Machine-learning estimates, not calculations

Within ML-estimated HSE06 hybrid DFT, F on O's site next to interstitial K in monoclinic HfO2 [P21/c] (remark: shallow levels aren't counted) is found to have a (0/2-) charge transition level below the CBM of 0.08 eV.
Within estimated HSE06 hybrid DFT, a pair made of a substitutional oxygen impurity at the silicon site and a substitutional chlorine impurity at the carbon site in 4H-silicon carbide [P63mc] (remark: shallow levels aren't counted) is found to have a (1+/0) charge transition level below the CBM of 0.74 eV.